ML-r²SCAN with hybrid band edges gives amorphous Si0.7Ta0.3O2.15 deposited on SiGe3 (remark: a learned potential made the glass; this method failed a lab check) an electron barrier of 2.26 eV.